According to ML-DFT-r2SCAN, an Au₃Cu contact on ZnSe(001) has an interfacial energy per unit area (γ_int) of 0.79 J/m^2.